Sr3Sn6Ir2Pd3Rh7 (space group C2/m)
functional: ML-r2SCAN
mean interband ε2 from 800 to 2500 nm: 40.7

Mg2As3Al2 (space group R-3m)
functional: ML-r2SCAN
mean interband ε2 from 800 to 2500 nm: 2.3

NaNd3Te4 (space group P63/mmc)
functional: ML-r²SCAN+rVV10
mean interband ε2 from 800 to 2500 nm: 9.5

BiMnSe2 (space group Pna21)
functional: ML-r2SCAN
mean interband ε2 from 800 to 2500 nm: 10.9

LaNi3Pd2 (space group P6/mmm)
functional: ML-r2SCAN
mean interband ε2 from 800 to 2500 nm: 36.9

Sr3Sn4Sb2 (space group C2/m)
functional: ML-r2SCAN
mean interband ε2 from 800 to 2500 nm: 16.2

Cd3Te4 (space group P63/m)
functional: ML-r2SCAN
mean interband ε2 from 800 to 2500 nm: 7.1

SrBi5 (space group Cmmm)
functional: ML-r²SCAN+rVV10
mean interband ε2 from 800 to 2500 nm: 60.1

Y4Rh7Si6 (space group Im-3m)
functional: ML-r2SCAN
mean interband ε2 from 800 to 2500 nm: 21.2

Sc6InTe3Se2 (space group C2/m)
functional: ML-r²SCAN+rVV10
mean interband ε2 from 800 to 2500 nm: 17.2

La2C (space group P63/mmc)
functional: ML-r2SCAN
mean interband ε2 from 800 to 2500 nm: 18.1

Mn6Al13Zn3CrNi3 (space group P-4m2)
functional: ML-r2SCAN
mean interband ε2 from 800 to 2500 nm: 36.2

TaRhIrAu (space group Pmmm)
functional: ML-r2SCAN
mean interband ε2 from 800 to 2500 nm: 26.8

Y3Co5 (space group P-62m)
functional: ML-r2SCAN
mean interband ε2 from 800 to 2500 nm: 35.8

Th2Ni3Cu2Al (space group Cm)
functional: ML-r2SCAN
mean interband ε2 from 800 to 2500 nm: 43.4

Sr3NiAl3Ge2 (space group P-62m)
functional: ML-r2SCAN
mean interband ε2 from 800 to 2500 nm: 22.7